{"compound": "Cr(110)/OsB2(110)", "method": "ML-r2SCAN+rVV10", "remark": "this method failed a lab check", "W_sep [J m-2]": 4.68}